Rough figures, taken from calculations and perturbed at random.

Note that the approximate r²SCAN+rVV10 with HSE06 band edges electron barrier from the lower sheet into the upper for 1L-GaGeTe/1L-InSe is 0.20 eV.
If approximate HSE06 is used for N on O's site next to Ti on Hf's site in monoclinic HfO2 (P21/c), the resulting metastable transition level below conduction band (+1/0) is about 3.7 eV.
With exchange and correlation described by approximate r²SCAN+rVV10 with HSE06 band edges, the hole barrier from the lower sheet into the upper for 1L-GeH/1L-SiH (remark: this method failed a lab check: barrier for holes) is -0.72 eV.
Entry for LaAlO₃(110) [Pm-3m]/GeSb₂Te₄(0001) [R-3m]: approximate r²SCAN+rVV10 with HSE06 band edges conduction offset (film less substrate) = about 1.52 eV.
Question: For LaOI on PtSe2 (remark: this method failed a lab check: barrier for holes), what is the hole barrier from the lower sheet into the upper in approximate r²SCAN+rVV10 with HSE06 band edges? Answer: about 0.95 eV.
